crystal & symmetry & system & theory & remark & result \\
\hline
97SiO$_{2}$–3TiO$_{2}$ glass (mol%) & - & - & ML-r²SCAN & a learned potential made the glass & static dielectric constant 3.82 \\
amorphous Si92N8 at 1.651 g/cm³ & - & - & ML-r2SCAN+rVV10 & a learned potential made the glass & Young's modulus 63 GPa \\
Sr$_{0.34}$Al$_{0.23}$Si$_{0.22}$B$_{0.21}$O$_{0.69}$N$_{0.5}$ glass & - & - & ML-r2SCAN+rVV10 & a learned potential made the glass & density 3.42 g/cm³ \\
As$_{10}$Te$_{59}$Se$_{31}$ glass & - & - & ML-r2SCAN+rVV10 & a learned potential made the glass & Young's modulus 17.5 GPa \\
Sr3BiRhO6 & R-3c & - & ML-r²SCAN & without LO-TO splitting & highest zone-center phonon frequency 557 cm⁻¹ \\
face-centered cubic elemental ruthenium & - & dilute-limit Sc incorporation & ML-r²SCAN & - & heat of solution from its element -0.69 eV \\
In3GeTe4 & R-3m & - & ML-r²SCAN & - & resistivity at 300 K 79 μΩ cm \\
cubic Sr$_{6}$Si$_{3}$Ge$_{4}$P$_{12}$ & P$\bar{4}$3m, #215 & - & ML-r2SCAN+rVV10 & - & mean electron effective mass 0.62 electron masses \\